{"compound": "GaP0.25As0.75/Ga0.8125In0.1875As interface on GaAs(001)", "method": "ML-HSE06 with spin–orbit coupling", "remark": "this method failed a lab check", "E_c(In0.1875Ga0.8125As) - E_c(GaAs0.75P0.25) [eV]": -0.34}
{"compound": "Al0.8B0.2O0.91N0.39 on top of GaN", "method": "ML-r2SCAN with hybrid band edges", "remark": "a learned potential made the glass; this method failed a lab check", "conduction band offset (CBO, Al0.8B0.2O0.91N0.39 minus GaN) [eV]": 2.56}
{"compound": "hexagonal Hf12InPbAl4C6", "space_group": "P-6", "method": "ML-r2SCAN", "formation energy [eV atom⁻¹]": -0.76}
{"compound": "amorphous S0.81Ga0.19", "method": "ML-r2SCAN+D3", "remark": "a learned potential made the glass", "predicted E_gap (excl. tail states) [eV]": 1.66}
{"compound": "Na0.5Ag0.5Ta0.5Nb0.5O3/KSb0.75Ta0.25O3 interface on Ba0.5Ca0.5Hf0.25Sn0.75O3(001)", "method": "an ML model of a dielectric-dependent hybrid with spin–orbit coupling", "remark": "this method failed a lab check", "E_v(Na0.5Ag0.5Ta0.5Nb0.5O3) - E_v(KTa0.25Sb0.75O3) [eV]": 0.81}
{"compound": "Ba2Sr2Zn", "space_group": "I4/mmm", "method": "ML-r2SCAN", "plasma frequency [eV]": 2.40}
{"compound": "hexagonal La3CuGeSe7", "space_group": "P63", "system": "Zr_La", "method": "ML-r2SCAN+rVV10 with HSE06 band edges", "remark": "further charges may be stable", "trap level E_t − E_v (1+/0) [eV]": 1.63}
{"compound": "orthorhombic Ca3NiGeO6", "space_group": "Cmcm", "system": "Rh_Ni, optimal growth conditions for forming the defect", "method": "ML-r2SCAN with HSE06 band edges", "remark": "further charges may be stable", "E_form (E_F at midgap) [eV]": 1.04}
{"compound": "TaNi2Ga/AlGaSb2 (001) metal-semiconductor junction", "method": "ML-r2SCAN", "interfacial energy γ [J/m²]": 0.80}
{"compound": "tetragonal YMg4Pt3RhPb2", "space_group": "I4mm", "method": "ML-r2SCAN", "plasma frequency [eV]": 4.43}
{"compound": "bromine in titanium at 850 K", "method": "ML-r2SCAN", "free energy of grain boundary segregation [eV]": -0.53}
{"compound": "cubic CsNiPO4·6H2O", "space_group": "F-43m", "method": "ML-r2SCAN+U and HSE06", "static dielectric constant ε_0": 5.70}
{"compound": "K0.5Na0.5NbO3/AgTa0.25Nb0.75O3 on SrSnO3(001)", "method": "an ML model of a dielectric-dependent hybrid with spin–orbit coupling", "remark": "this method failed a lab check", "E_c(AgTa0.25Nb0.75O3) - E_c(K0.5Na0.5NbO3) [eV]": 0.03}
{"compound": "amorphous Zn0.51Ga0.46In0.03Ox", "method": "ML-r2SCAN+rVV10", "remark": "a learned potential made the glass", "density ρ [g/cm³]": 5.37}
{"compound": "orthorhombic Ra4HgSb", "space_group": "Cmmm", "method": "ML-r2SCAN", "plasma frequency [eV]": 1.88}
{"compound": "monoclinic Li4In7AlGe4Sb4", "space_group": "P2", "system": "(10-1)-oriented surface", "method": "ML-r2SCAN+rVV10", "surface energy per unit area [J/m²]": 0.71}
{"compound": "cubic K6BaF8", "space_group": "Fm-3m", "method": "ML-r2SCAN", "hole mass [mₑ]": 10.3}
{"compound": "cubic TaCrCoGa", "space_group": "F-43m", "method": "ML-HSE06", "predicted E_gap [eV]": 0.00}
{"compound": "Rb3ErS3", "space_group": "P21/m", "system": "(001) surface", "method": "ML-r2SCAN", "remark": "4f levels left out", "ionization potential [eV]": 2.62}
{"compound": "crystalline Al3Ag on amorphous HfO2", "method": "ML-r2SCAN", "remark": "a learned potential made the glass", "unrelaxed work of adhesion [J/m²]": 2.02}
{"compound": "monoclinic Cu2HfSeS2", "space_group": "C2/m", "system": "Sb_Se", "method": "ML-r2SCAN+rVV10 with HSE06 band edges", "remark": "further charges may be stable", "trap level E_t − E_v (0/1−) [eV]": 0.53}
{"compound": "IrTe2/3C-SiC (110) metal-semiconductor junction", "method": "ML-r2SCAN", "interfacial energy γ [J/m²]": 1.88}
{"compound": "triclinic ZrGeO4", "space_group": "P-1", "system": "Al_Ge", "method": "ML-r2SCAN with HSE06 band edges", "remark": "further charges may be stable", "trap level E_t − E_v (1+/0) [eV]": 0.82}
{"compound": "amorphous silicon magnesium oxynitride (Mg/(Si+Mg) = 0.31, N/(N+O) = 0.44)", "method": "ML-r2SCAN with HSE06's shift", "remark": "a learned potential made the glass; this method failed a lab check", "predicted Tauc band gap [eV]": 5.12}